| Crystal | Space group | Theory | Estimated least direct gap [eV] |
|---|---|---|---|
| HgLi₂Te₂ | I4̄2d | ML-GW (G₀W₀@r2SCAN) | 2.1 |
| La2Cu(SeO3)4 | P21/c | ML-DFT-HSE06 | 4.3 |
| BiRaRbTeO₆ | P4₂/mmc | ML-DFT-r2SCAN | 2.7 |
| BaAlO₄B | Cccm | ML-DFT-HSE06 | 6.1 |